Estimates from a network trained on simulations

ML-r²SCAN+rVV10 predicts that Rb2K2HgSb2 (R-3m) has a CB1–CB2 separation of 1.50 eV.
ML-r²SCAN+rVV10 predicts that the zinc tin oxide Zn4SnO5 (P21) has a CB1–CB2 separation of 1.16 eV.
ML-r²SCAN+rVV10 predicts that the barium lanthanum selenide BaLa2Se4 (I-42d) has a CB1–CB2 separation of 0.04 eV.
ML-r²SCAN+rVV10 predicts that K2In2SnPb2S8 (P21/m) has a CB1–CB2 separation of 0.23 eV.
ML-r²SCAN+rVV10 gives YSAt (P4/nmm) a CB1–CB2 separation of 0.03 eV.
ML-r2SCAN gives the barium mercury oxide Ba35HgO36 (F-43c) a CB1–CB2 separation of 0.24 eV.
ML-r2SCAN gives the francium rubidium molybdenum sulfide FrRbMoS4 (I4mm) a CB1–CB2 separation of 0.21 eV.
ML-r2SCAN predicts that GeCd2NiO6 (R3) has a CB1–CB2 separation of 0.25 eV.
ML-r2SCAN predicts that the francium calcium thorium fluoride Fr2CaThF8 (P21/m) has a CB1–CB2 separation of 0.62 eV.
ML-r²SCAN+rVV10 predicts that the rubidium barium rhodium chloride RbBaRhCl6 (P-31c) has a CB1–CB2 separation of 0.00 eV.
ML-r²SCAN+rVV10 predicts that C15H13Br2ClF2O3 (P-1) has a CB1–CB2 separation of 0.06 eV.
ML-r2SCAN predicts that the gadolinium palladium fluoride GdPdF7 (P-1) has a CB1–CB2 separation of 0.07 eV.
ML-r2SCAN gives RbLi2Ga2(LaO3)3 (P2/c) a CB1–CB2 separation of 0.18 eV.
ML-r2SCAN predicts that Cs3Sc(OH)6 (R-3c) has a CB1–CB2 separation of 0.69 eV.
ML-r2SCAN gives the sodium rhodium hydride Na3RhH6 (Pnma) a CB1–CB2 separation of 0.12 eV.
ML-r²SCAN+rVV10 gives C6H6LaFO2 (P3) a CB1–CB2 separation of 0.04 eV.
ML-r2SCAN gives the strontium magnesium sulfide Sr2MgS3 (P-3m1) a CB1–CB2 separation of 1.16 eV.
ML-r²SCAN+rVV10 predicts that the calcium yttrium silver selenide CaYAgSe3 (P21/m) has a CB1–CB2 separation of 0.46 eV.
ML-r²SCAN+rVV10 predicts that Se12H8O4Pb (C2/c) has a CB1–CB2 separation of 0.04 eV.
ML-r2SCAN gives Li2Pa2O5F2 (P3) a CB1–CB2 separation of 0.07 eV.
ML-r²SCAN+rVV10 gives CaSb2O4 (C2/m) a CB1–CB2 separation of 0.54 eV.
ML-r²SCAN+rVV10 predicts that ZnP2H14C12O4 (Cc) has a CB1–CB2 separation of 0.01 eV.
ML-r²SCAN+rVV10 predicts that KGa2Br2Cl2 (P-1) has a CB1–CB2 separation of 0.74 eV.
ML-r²SCAN+rVV10 gives Ru7H14CdN2O11P2 (P-1) a CB1–CB2 separation of 0.11 eV.